ML-r2SCAN with HSE06's shift predicts that a-La–Al–Zr–O (18.6 at.% La, 14 at.% Al, 6.2 at.% Zr and 61.2 at.% O) (remark: a learned potential made the glass; this method failed a lab check) has a predicted band gap energy by the Tauc method of 5.48 eV.

ML-r2SCAN with HSE06's shift gives a-Ta–Zr–Ti–O (17.6 at.% Ta, 7.6 at.% Zr, 5.2 at.% Ti and 69.6 at.% O) (remark: a learned potential made the glass; this method failed a lab check) a predicted band gap energy by the Tauc method of 4.46 eV.

ML-r2SCAN with HSE06's shift gives a-Zr–La–Hf–O (18.1 at.% Zr, 17 at.% La, 1.1 at.% Hf and 63.8 at.% O) (remark: a learned potential made the glass; this method failed a lab check) a predicted band gap energy by the Tauc method of 5.20 eV.

ML-r2SCAN with HSE06's shift predicts that a-Si–B–Pb–Al–O (16.5 at.% Si, 15.4 at.% B, 4.1 at.% Pb, 1.5 at.% Al and 62.5 at.% O) (remark: a learned potential made the glass; this method failed a lab check) has a predicted band gap energy by the Tauc method of 5.62 eV.

ML-r2SCAN with HSE06's shift predicts that a-Si–Mg–La–Al–O–N (25.7 at.% Si, 5 at.% Mg, 4.2 at.% La, 3.4 at.% Al, 49.3 at.% O and 12.3 at.% N) (remark: a learned potential made the glass; this method failed a lab check) has a predicted band gap energy by the Tauc method of 5.63 eV.

ML-r2SCAN with HSE06's shift gives amorphous W50Zr50 oxide (remark: a learned potential made the glass; this method failed a lab check) a predicted band gap energy by the Tauc method of 4.17 eV.

ML-r2SCAN with HSE06's shift gives a-Ta–Ge–Al–O (14.4 at.% Ta, 10.6 at.% Ge, 7.1 at.% Al and 67.9 at.% O) (remark: a learned potential made the glass; this method failed a lab check) a predicted band gap energy by the Tauc method of 4.99 eV.

ML-r2SCAN with HSE06's shift gives a-GaSiAs (atomic ratio Ga:Si:As = 23:40:37) (remark: a learned potential made the glass; this method failed a lab check) a predicted band gap energy by the Tauc method of 1.25 eV.

ML-r2SCAN with HSE06's shift gives a-GeAsSe (atomic ratio Ge:As:Se = 10:37:53) (remark: a learned potential made the glass; this method failed a lab check) a predicted band gap energy by the Tauc method of 1.52 eV.

ML-r2SCAN with HSE06's shift predicts that a-GeTe (atomic ratio Ge:Te = 55:45) (remark: a learned potential made the glass; this method failed a lab check) has a predicted band gap energy by the Tauc method of 0.33 eV.

ML-r2SCAN with HSE06's shift gives a-GeSbTe (atomic ratio Ge:Sb:Te = 38:10:52) (remark: a learned potential made the glass; this method failed a lab check) a predicted band gap energy by the Tauc method of 0.41 eV.

ML-r2SCAN with HSE06's shift predicts that a-Al–Si–Hf–O (19.8 at.% Al, 11 at.% Si, 5.9 at.% Hf and 63.4 at.% O) (remark: a learned potential made the glass; this method failed a lab check) has a predicted band gap energy by the Tauc method of 6.11 eV.

ML-r2SCAN with HSE06's shift gives a-InGeTeS (atomic ratio In:Ge:Te:S = 6:8:3:83) (remark: a learned potential made the glass; this method failed a lab check) a predicted band gap energy by the Tauc method of 1.94 eV.

ML-r2SCAN with HSE06's shift predicts that amorphous Mo45Ca25Zr19Ti11 oxide (remark: a learned potential made the glass; this method failed a lab check) has a predicted band gap energy by the Tauc method of 4.20 eV.

ML-r2SCAN with HSE06's shift gives a-SbSe (remark: a learned potential made the glass; this method failed a lab check) a predicted band gap energy by the Tauc method of 0.89 eV.

ML-r2SCAN with HSE06's shift gives a-Mg–Al–O–N (51.5 at.% Mg, 3.3 at.% Al, 22.6 at.% O and 22.6 at.% N) (remark: a learned potential made the glass; this method failed a lab check) a predicted band gap energy by the Tauc method of 2.58 eV.

ML-r2SCAN with HSE06's shift predicts that a-Al–La–Si–O (24.8 at.% Al, 7.8 at.% La, 6.2 at.% Si and 61.2 at.% O) (remark: a learned potential made the glass; this method failed a lab check) has a predicted band gap energy by the Tauc method of 6.37 eV.

ML-r2SCAN with HSE06's shift predicts that a-Al–Ti–Si–O (26.4 at.% Al, 6.4 at.% Ti, 4.9 at.% Si and 62.3 at.% O) (remark: a learned potential made the glass; this method failed a lab check) has a predicted band gap energy by the Tauc method of 4.39 eV.

ML-r2SCAN with HSE06's shift predicts that a-Si–Sr–Ba–O–N (29.9 at.% Si, 5.3 at.% Sr, 2.6 at.% Ba, 51 at.% O and 11.2 at.% N) (remark: a learned potential made the glass; this method failed a lab check) has a predicted band gap energy by the Tauc method of 5.58 eV.

ML-r2SCAN with HSE06's shift predicts that a-Si–Al–B–Ti–O (11.7 at.% Si, 11.4 at.% Al, 8.4 at.% B, 5.1 at.% Ti and 63.4 at.% O) (remark: a learned potential made the glass; this method failed a lab check) has a predicted band gap energy by the Tauc method of 4.54 eV.

ML-r2SCAN with HSE06's shift gives amorphous Zn37Si34Al15Ti14 oxide (remark: a learned potential made the glass; this method failed a lab check) a predicted band gap energy by the Tauc method of 4.48 eV.

ML-r2SCAN with HSE06's shift gives a-Te–Ge–Hf–O (14 at.% Te, 10.3 at.% Ge, 9 at.% Hf and 66.7 at.% O) (remark: a learned potential made the glass; this method failed a lab check) a predicted band gap energy by the Tauc method of 4.03 eV.

ML-r2SCAN with HSE06's shift gives a-Hf–B–O–N (20.2 at.% Hf, 18.6 at.% B, 47.1 at.% O and 14.1 at.% N) (remark: a learned potential made the glass; this method failed a lab check) a predicted band gap energy by the Tauc method of 4.34 eV.

ML-r2SCAN with HSE06's shift predicts that a-Ti–Ga–O (20.1 at.% Ti, 15.8 at.% Ga and 64 at.% O) (remark: a learned potential made the glass; this method failed a lab check) has a predicted band gap energy by the Tauc method of 4.19 eV.

ML-r2SCAN with HSE06's shift gives amorphous Al68Sn21W11 oxide (remark: a learned potential made the glass; this method failed a lab check) a predicted band gap energy by the Tauc method of 4.20 eV.

ML-r2SCAN with HSE06's shift gives amorphous Sb35B31Al20Ti14 oxide (remark: a learned potential made the glass; this method failed a lab check) a predicted band gap energy by the Tauc method of 4.06 eV.

ML-r2SCAN with HSE06's shift predicts that amorphous Si82Zr9B6Ca3 oxynitride with 75% N (remark: a learned potential made the glass; this method failed a lab check) has a predicted band gap energy by the Tauc method of 3.67 eV.

ML-r2SCAN with HSE06's shift predicts that a-Y–W–Zn–O (23 at.% Y, 7.7 at.% W, 5.9 at.% Zn and 63.4 at.% O) (remark: a learned potential made the glass; this method failed a lab check) has a predicted band gap energy by the Tauc method of 4.30 eV.

ML-r2SCAN with HSE06's shift predicts that amorphous Sn61Sr23Sb16 oxide (remark: a learned potential made the glass; this method failed a lab check) has a predicted band gap energy by the Tauc method of 2.79 eV.

ML-r2SCAN with HSE06's shift gives a-Lu–B–Si–O (31.2 at.% Lu, 5.5 at.% B, 2.8 at.% Si and 60.6 at.% O) (remark: a learned potential made the glass; this method failed a lab check) a predicted band gap energy by the Tauc method of 5.38 eV.

ML-r2SCAN with HSE06's shift gives a-Si–Hf–Al–O (20.5 at.% Si, 8.5 at.% Hf, 5.1 at.% Al and 65.8 at.% O) (remark: a learned potential made the glass; this method failed a lab check) a predicted band gap energy by the Tauc method of 6.22 eV.

ML-r2SCAN with HSE06's shift gives a-GeAsTe (atomic ratio Ge:As:Te = 52:18:30) (remark: a learned potential made the glass; this method failed a lab check) a predicted band gap energy by the Tauc method of 0.35 eV.